Neural-network predictions for materials that may not exist.

## interface between Y$_{0.8}$Ga$_{0.2}$O$_{1.5}$ and 4H-SiC
ML-r2SCAN with hybrid band edges results
remark: a learned potential made the glass; this method failed a lab check
conduction band offset (CBO, Y$_{0.8}$Ga$_{0.2}$O$_{1.5}$ relative to 4H-SiC): -0.09 eV